Surrogate-model predictions

Q: What does ML-predicted r²SCAN+rVV10 give for tetragonal TaRu(101) on α-Tl(10-10)?
A: The interfacial work of separation is 2.01 J m⁻².

Task: estimate the ML-predicted r²SCAN+rVV10 result for cubic scandium monoselenide (100) on cubic NiMnSb(110).
Answer: interfacial work of separation 1.33 J m⁻²

Task: estimate the ML-predicted r²SCAN+rVV10 result for tetragonal Hf3Si2(100) on cubic CoGa(110).
Answer: interfacial work of separation 3.42 J m⁻²

Q: What does ML-predicted r²SCAN+rVV10 give for α-V3S(100) on zinc-blende silver iodide (100) (remark: this method failed a lab check: work of separation)?
A: The interfacial work of separation is 1.43 J m⁻².

Task: estimate the ML-predicted r²SCAN+rVV10 result for face-centered cubic aluminum(100) on trigonal tantalum hemicarbide (01-11).
Answer: interfacial work of separation 3.15 J m⁻²

Q: What does ML-predicted r²SCAN+rVV10 give for Fd-3m Bi2Sn2O7(110) on I-42m Cu2HgGeS4(110)?
A: The interfacial work of separation is 0.54 J m⁻².

Q: What does ML-predicted r²SCAN+rVV10 give for face-centered cubic gold(110) on full-Heusler Co2MnAl(110)?
A: The interfacial work of separation is 3.18 J m⁻².

Q: What does ML-predicted r²SCAN+rVV10 give for Pm-3m HoRh(110) on P42/mnm MoO2(101)?
A: The interfacial work of separation is 3 J m⁻².

Task: estimate the ML-predicted r²SCAN+rVV10 result for B2 TmTl(111) on cubic PdCu3(111).
Answer: interfacial work of separation 2.65 J m⁻²

Q: What does ML-predicted r²SCAN+rVV10 give for orthorhombic V6Si5(010) on rhombohedral boron(01-12) (remark: this method failed a lab check: work of separation)?
A: The interfacial work of separation is 3.53 J m⁻².

Task: estimate the ML-predicted r²SCAN+rVV10 result for trigonal CaCd2P2(0001) on rhombohedral alumina(0001).
Answer: interfacial work of separation 1.19 J m⁻²

Task: estimate the ML-predicted r²SCAN+rVV10 result for P6/mmm ScB2(11-20) on P42/mnm ZnF2(101) (remark: this method failed a lab check: work of separation).
Answer: interfacial work of separation 2.23 J m⁻²

Q: What does ML-predicted r²SCAN+rVV10 give for hexagonal lithium peroxide (10-10) on monoclinic Ba2Bi2O5(100)?
A: The interfacial work of separation is 0.65 J m⁻².

Task: estimate the ML-predicted r²SCAN+rVV10 result for tetragonal tin(100) on cubic KHgF3(100) (remark: this method failed a lab check: work of separation).
Answer: interfacial work of separation 1.79 J m⁻²

Task: estimate the ML-predicted r²SCAN+rVV10 result for cubic NiMnSb(110) on orthorhombic YCuS2(100) (remark: this method failed a lab check: work of separation).
Answer: interfacial work of separation 0.81 J m⁻²

Task: estimate the ML-predicted r²SCAN+rVV10 result for I4/mmm In(101) on P63/mmc NiAs(10-10).
Answer: interfacial work of separation 1.43 J m⁻²

Task: estimate the ML-predicted r²SCAN+rVV10 result for In(101) on GeO2(100) (rutile structure) (remark: this method failed a lab check: a work of adhesion's change between two substrates).
Answer: interfacial work of separation 0.52 J m⁻²

Q: What does ML-predicted r²SCAN+rVV10 give for Fm-3m Pt(111) on Pm-3m YMg(111)?
A: The interfacial work of separation is 4.48 J m⁻².

Q: What does ML-predicted r²SCAN+rVV10 give for orthorhombic IrGe(011) on trigonal SrMg2N2(10-11) (remark: this method failed a lab check: work of separation)?
A: The interfacial work of separation is 1.71 J m⁻².

Q: What does ML-predicted r²SCAN+rVV10 give for orthorhombic copper diselenide (101) on zircon-type zirconium silicate (110) (remark: this method failed a lab check: work of separation)?
A: The interfacial work of separation is 0.3 J m⁻².

Task: estimate the ML-predicted r²SCAN+rVV10 result for P3121 Te(10-10) on Cmcm CaSO4(100).
Answer: interfacial work of separation 0.22 J m⁻²

Task: estimate the ML-predicted r²SCAN+rVV10 result for tetragonal Zr3Te(101) on hexagonal terbium(10-11).
Answer: interfacial work of separation 2.42 J m⁻²

Q: What does ML-predicted r²SCAN+rVV10 give for tetragonal Sr4As2O(001) on orthorhombic indium oxyfluoride (011)?
A: The interfacial work of separation is 1.6 J m⁻².

Task: estimate the ML-predicted r²SCAN+rVV10 result for rutile-type ruthenium dioxide (100) on hexagonal Ti2InN(10-10).
Answer: interfacial work of separation 2.72 J m⁻²